ML estimates:

When ML TiS₃ contacted by Au(110) is calculated with ML-r2SCAN+rVV10 with HSE06 band edges (remark: this method failed a lab check), the electron barrier is 0.22 eV.
We ran ML-r2SCAN+rVV10 with HSE06 band edges on ML α-In₂Se₃ (tetrahedral In down) contacted by Ni(111) (remark: this method failed a lab check) and found that its electron barrier is 0.25 eV.
When ML α-In₂Se₃ (octahedral In down) contacted by Ni(100) is calculated with ML-r2SCAN+rVV10 with HSE06 band edges (remark: this method failed a lab check), the electron barrier is 0.02 eV.
When monolayer MoSSe (S side down) on HfSiS is calculated with ML-r2SCAN+rVV10 with HSE06 band edges (remark: this method failed a lab check), the electron barrier is 0.48 eV.
We ran ML-r2SCAN+rVV10 with HSE06 band edges on monolayer InSe on Ru(11-20) (remark: this method failed a lab check) and found that its electron barrier is 1.03 eV.
We ran ML-r2SCAN+rVV10 with HSE06 band edges on ML MoSSe (S side down) contacted by As(0001) (remark: this method failed a lab check) and found that its electron barrier is 0.17 eV.
When ML GaS contacted by Ir(111) is calculated with ML-r2SCAN+rVV10 with HSE06 band edges (remark: this method failed a lab check), the electron barrier is 0.92 eV.
We ran ML-r2SCAN+rVV10 with HSE06 band edges on ML PtTe₂ contacted by TiTe₂ (remark: this method failed a lab check) and found that its electron barrier is 0.84 eV.